Machine-learning estimates, not calculations

compound & method & remark & work of separation [J/m²] \\
\hline
Pb(111) bonded to brookite-structured TiO$_2$(001) & ML-predicted r²SCAN+rVV10 & this method failed a lab check: a work of adhesion's change between two substrates & 0.45 \\
TiS$_3$(10$\bar{1}$) (P2$_1$/m)/La$_3$TaO$_7$(001) (Cmcm) interface & ML-predicted r²SCAN+rVV10 & - & 0.76 \\
Th$_3$N$_4$(0001) (R$\bar{3}$m)/YCuO$_2$(10$\bar{1}$0) (P6$_3$/mmc) interface & ML-predicted r²SCAN+rVV10 & - & 1.56 \\
SrTl(110) (Pm$\bar{3}$m)/PtO$_2$(010) (Pnnm) interface & ML-predicted r²SCAN+rVV10 & this method failed a lab check: work of separation & 3.87 \\